Estimated by a model fitted to DFT

titanium hydride (112) (I4/mmm) on an aluminum(111) (Fm-3m) substrate
functional: estimated r²SCAN+rVV10
work per unit area to separate the interface into two free surfaces: 1.87 J m⁻²

barium calcium tungstate (001) (I4/m) on a ScNiBi(100) (F-43m) substrate
functional: estimated r²SCAN+rVV10
work per unit area to separate the interface into two free surfaces: 1.62 J m⁻²